Values estimated by a neural network (not simulated directly):

Ni$_2$Cu$_5$ (space group No. 67) by ML-r2SCAN -> cohesion energy 4.07 eV/atom
GaGeCl (space group No. 63) by ML-r2SCAN+rVV10 -> cohesion energy 3.40 eV/atom
Cs$_4$SnAt$_2$IF$_5$ (space group No. 2) by ML-r2SCAN+rVV10 -> cohesion energy 3.50 eV/atom
Sc$_2$ZnAl$_3$ (space group No. 69) by ML-r2SCAN -> cohesion energy 3.88 eV/atom
Sc$_2$Rh$_3$Ag (space group No. 38) by ML-r2SCAN -> cohesion energy 5.20 eV/atom
Sc$_8$As$_4$P$_3$Se (space group No. 166) by ML-r2SCAN -> cohesion energy 5.23 eV/atom
Ba$_4$MgSnN$_3$ (space group No. 88) by ML-r2SCAN -> cohesion energy 3.71 eV/atom
BaNbWO$_6$ (space group No. 19) by ML-r2SCAN -> cohesion energy 6.56 eV/atom
SrLaSb$_2$S$_2$ (space group No. 9) by ML-r2SCAN -> cohesion energy 4.44 eV/atom
LaIrCuH$_2$ (space group No. 15) by ML-r2SCAN -> cohesion energy 4.42 eV/atom
Rb$_3$Sr$_2$PaO$_6$ (space group No. 12) by ML-r2SCAN -> cohesion energy 5.23 eV/atom
TeC$_2$O$_7$ (space group No. 8) by ML-r2SCAN+rVV10 -> cohesion energy 4.98 eV/atom
Fe$_2$NiRh$_3$ (space group No. 123) by ML-r2SCAN -> cohesion energy 5.19 eV/atom
BeAs$_2$O$_6$ (space group No. 136) by ML-r2SCAN -> cohesion energy 4.60 eV/atom
Bi$_7$O$_6$F$_9$ (space group No. 225) by ML-r2SCAN -> cohesion energy 3.89 eV/atom
Ba$_4$P$_2$AsS (space group No. 187) by ML-r2SCAN -> cohesion energy 4.13 eV/atom
AlB$_2$P$_3$ (space group No. 9) by ML-r2SCAN -> cohesion energy 4.76 eV/atom
CuGaSnSe$_4$ (space group No. 82) by ML-r2SCAN -> cohesion energy 3.38 eV/atom
Ca$_4$MgCdTe$_2$O$_{12}$ (space group No. 14) by ML-r2SCAN+rVV10 -> cohesion energy 4.96 eV/atom
WRuRhPt (space group No. 47) by ML-r2SCAN -> cohesion energy 6.56 eV/atom
Pd$_3$S$_2$Te$_2$ (space group No. 12) by ML-r2SCAN -> cohesion energy 3.52 eV/atom
MgBrAsO$_6$ (space group No. 163) by ML-r2SCAN -> cohesion energy 3.63 eV/atom
Y2Ag2Al (space group Fmm2) by ML-r2SCAN -> cohesion energy 3.87 eV/atom
Cd2Pd8S (space group P4/mmm) by ML-r2SCAN -> cohesion energy 3.74 eV/atom
K3Cd2Br7 (space group I4/mmm) by ML-r2SCAN+rVV10 -> cohesion energy 2.76 eV/atom
WCoP$_2$ (space group No. 194) by ML-r2SCAN -> cohesion energy 5.36 eV/atom
La$_2$TaO$_5$ (space group No. 62) by ML-r2SCAN -> cohesion energy 7.22 eV/atom
C$_{18}$H$_{30}$CdCl$_4$O$_6$Te$_2$ (space group No. 2) by ML-r2SCAN+rVV10 -> cohesion energy 4.23 eV/atom
TlAgTe$_2$ (space group No. 129) by ML-r2SCAN+rVV10 -> cohesion energy 2.74 eV/atom
YMgAl (space group P63/mmc) by ML-r2SCAN -> cohesion energy 3.46 eV/atom
La$_4$IrCa (space group No. 15) by ML-r2SCAN -> cohesion energy 4.44 eV/atom
SnTe2 (space group P63mc) by ML-r2SCAN+rVV10 -> cohesion energy 2.97 eV/atom